Output of a DFT surrogate for materials that may not exist (not simulated directly).

stack of two NbIrTe$_{4}$ monolayers / ML-r²SCAN+rVV10 (remark: this method failed a lab check) / work of separation 0.364 J/m²
In3PS3 (Cmc21) / ML-DFT (r2SCAN) / mean electron mass 0.188 m_e
BaCa$_{5}$Te$_{6}$ (barium calcium telluride) (#12), native Ba interstitial, at the chemical potential limit most favorable to the defect / ML-r²SCAN+rVV10 with HSE06 band edges (remark: further charges may be stable) / formation energy with Fermi level in mid gap 3.10 eV
YNi$_{3}$ in contact with BP (001) / ML-r²SCAN with HSE06 band edges (remark: this method failed a lab check) / electron barrier 1.00 eV